Rough figures, taken from calculations and perturbed at random.

We report the approximate HSE06 + spin-orbit coupling electron barrier from the first layer into the second for the In<sub>x</sub>Ga<sub>1−x</sub>P (x = 0.4375)–Al<sub>x</sub>Ga<sub>1−x</sub>As (x = 0.5625) heterointerface, (001) orientation, at the in-plane lattice constant of Al<sub>0.5625</sub>Ga<sub>0.4375</sub>As as 0.20 eV.
The binding energy (positive if they attract) (B_Si(-1) + H_i(+1) → B_Si–H_i(0)) that approximate PBE0 assigns to a H–B defect pair (H<sub>i</sub>–B<sub>Si</sub>) in N<sub>2</sub>OSi<sub>2</sub> (Cmc2<sub>1</sub>) is 2.16 eV.
The upper bound on the migration barrier (in all three dimensions) for diffusion of interstitial B in ordered ferroelectric HfO<sub>4</sub>Zr (+3 charge state), according to approximate r²SCAN, is about 2.94 eV.
In the approximate HSE06 + spin-orbit coupling description of the Ge–Al<sub>0.8125</sub>Ga<sub>0.1875</sub>P<sub>0.875</sub>Sb<sub>0.125</sub> heterointerface, (110) orientation, at the in-plane lattice constant of Ge (remark: this method failed a lab check: barrier for electrons), the electron barrier from the first layer into the second is about -0.16 eV.
